Neural-network predictions for real and hypothetical materials (not first-principles results):

formula  symmetry  system  functional  remark  result
Rb2PtSe2  Immm  -  ML-r2SCAN+rVV10  -  mean phonon frequency 112 cm-1
YScC₂O₆  R3̄  -  ML-r²SCAN  -  r2SCAN gap without the coupling 4.59 eV
RuMg₃O₆  R3  -  ML-r²SCAN  -  predicted band gap with spin-orbit coupling 0.00 eV
AlSiNSeF2  Cc  -  ML-r2SCAN+rVV10  -  hole density of states mass 2.98 m_e
Fe₂S₃O₈  Cmc2₁  -  ML-r2SCAN+U  -  Curie Weiss temperature -32 K
AlGaCu₄Mg₂  P4/mmm  -  ML-r²SCAN  -  unscreened plasma energy of free electrons 7.66 eV
ZrYONS  Cm  -  ML-r²SCAN  -  electron density of states mass 1.90 m_e
Y2Tl2GeSb2O12  Pm  -  ML-r²SCAN  -  electron mass (along c) 0.53 m_e
Zr3Ru2Au4  C2/m  -  ML-r²SCAN  -  permittivity at 633 nm (ε1) 9.7
Zn₂YNaF₈  I422  -  ML-r2SCAN + spin-orbit coupling  -  valence spin splitting 0.10 meV
apatite-type V₃Ba₅O₁₂F  -  absolute temperature 300 K  ML-r²SCAN  -  lattice thermal conductivity (c) 1.37 W/(m K)
Ca₂Ge₇O₁₆  P4̄b2  -  ML-r²SCAN  -  hole density of states mass 13.1 m_e
AcSbOTe₂  P4/nmm  -  ML-r2SCAN+rVV10 shifted to the HSE06 gap  -  refractive index at 589 nm 2.40
La4Mg3Hf  R-3m  -  ML-r²SCAN  -  reflectance (550 nm) 62.3 %
AcNaRb₂F₆  P2₁/c  -  ML-r2SCAN+rVV10  -  predicted least direct gap 7.08 eV
AlCu₄La  Cmmm  -  ML-r²SCAN  -  daylight through a 10 nm film 41.6 %
Co2FeTaO7  Imma  -  ML-r2SCAN+U  -  distance to the next conduction band of its spin 0.04 eV
SrZnF₅  C2  -  ML-r2SCAN+U shifted to the HSE06 gap  -  refractive index at 589 nm 2.19
Tl₂GdCs₃O₆  P1̄  -  ML-r2SCAN shifted to the HSE06 gap  -  refractive index at 589 nm 2.11
WLaO₂  R3̄m  -  ML-r²SCAN  -  elastic constant (C11) 233 GPa
Bi2CuMnO6  C2  -  ML-r2SCAN+U and HSE06  -  largest clamped film e31f 2.42 C/m²
cubic PdCu₃(100) on a hexagonal La(0001) substrate  -  -  ML-r2SCAN+rVV10  -  shortest distance across 2.68 Å
K₂TeOF₄  Cmcm  -  ML-r²SCAN  -  predicted band gap with spin-orbit coupling 5.56 eV
Ru₂Hf₃Mg  P4/mmm  -  ML-r²SCAN  -  wavelength (dip in reflectance) 390 nm
Ta₂MnCdO₈  C2  -  ML-r2SCAN+U  -  magnetisation 0.025 T
Zn₈Cu₂Pd  Imm2  -  ML-r²SCAN  -  formation energy with spin-orbit coupling -0.14 eV/atom
Nb₃Ta₂As  Cmmm  -  ML-r²SCAN  -  hydrostatic bulk modulus 188 GPa
Zr8NO2  C2/m  -  ML-r²SCAN  -  reflectance (650 nm) 53.6 %
cubic MgPd(100) deposited on triclinic In₄Sn₃O₁₂(001)  -  -  ML-r2SCAN+rVV10 with HSE06 band edges  this method failed a lab check  hole barrier 3.40 eV
CoCrMn₂  Fm3̄m  -  ML-r²SCAN  -  interband ε2 (1 eV) 21.0
P63/mmc SrIn2P2(10-12) on Pca21 Bi2MoO6(110)  -  -  ML-r2SCAN+rVV10  -  interface dipole -0.04 eV
InCdRbCl₆  P312  -  ML-r2SCAN+rVV10  -  electron mass (in the ab plane) 0.63 m_e